Estimates, from a fitted model

The ML-estimated band gap of Cs2SnBr4.1Cl1.9 is 3.35 electron volts.